Machine-learning estimates, not calculations

Within ML-estimated r2SCAN+rVV10, a film of I4_1md NbP (001) on Fd-3m LiGa (110) is found to have a work of interfacial separation of 2.7 J m-2.